Surrogate-model predictions (not first-principles results):

crystal; functional; remark; conduction band offset ΔEc (positive if lower in the first layer) [eV]
BiYO3/LaAl0.25Sc0.75O3 on LaYO3(001); an ML model of a dielectric-dependent hybrid+SOC; this method failed a lab check; 1.57